Within ML-r2SCAN+rVV10, LaMo3Sb3 (10-10) (P6_3/m) is found to have an E_surf of 0.96 J/m^2. Al6TcAu (116) (I4/mmm) was studied in ML-r²SCAN, where its E_surf equals 1.23 J/m^2. Within ML-r²SCAN, Cu4Ga3Sn (001) (Pmm2) is found to have an E_surf of 0.76 J/m^2. The (100) face of strontium chloride (SrCl2) (Pbca) was studied in ML-r²SCAN, where its E_surf equals 0.33 J/m^2.